{"formula": "MgAl₂C₂", "sg": "P3̄m1, No. 164", "xc": "ML-DFT (r2SCAN)", "bulk modulus [GPa]": 145}
{"formula": "CaY₃Pt₂", "sg": "Pmma, No. 51", "xc": "ML-DFT (r2SCAN)", "bulk modulus [GPa]": 60}
{"formula": "Y₅ScAs₆", "sg": "P6̄m2, No. 187", "xc": "ML-DFT (r2SCAN)", "bulk modulus [GPa]": 82}
{"formula": "Co3GaC", "sg": "Pm-3m", "xc": "ML-DFT (r2SCAN)", "bulk modulus [GPa]": 226}
{"formula": "V₄AsSe", "sg": "Pmma, No. 51", "xc": "ML-r2SCAN+rVV10", "bulk modulus [GPa]": 81}
{"formula": "HfTi2Te6", "sg": "P-31m", "xc": "ML-r2SCAN+rVV10", "bulk modulus [GPa]": 29.1}
{"formula": "Sc4CuGa", "sg": "Cm", "xc": "ML-DFT (r2SCAN)", "bulk modulus [GPa]": 72}
{"formula": "BaCa2V18O48", "sg": "P-1", "xc": "ML-r2SCAN+U", "bulk modulus [GPa]": 35.9}
{"formula": "NiCu₄P₂", "sg": "R3̄m, No. 166", "xc": "ML-r2SCAN+rVV10", "bulk modulus [GPa]": 148}
{"formula": "ScGa₁₀Co₅Pd₆", "sg": "Fmm2, No. 42", "xc": "ML-DFT (r2SCAN)", "bulk modulus [GPa]": 146}
{"formula": "Y2Co3Rh", "sg": "R-3m", "xc": "ML-DFT (r2SCAN)", "bulk modulus [GPa]": 122}
{"formula": "TaGePdPt5", "sg": "P21/c", "xc": "ML-DFT (r2SCAN)", "bulk modulus [GPa]": 232}